- Mg<sub>3</sub>Ca<sub>3</sub>Te<sub>2</sub>O<sub>12</sub> (Ia-3d, cubic): ML-DFT-r2SCAN effective hole mass 6.9 mₑ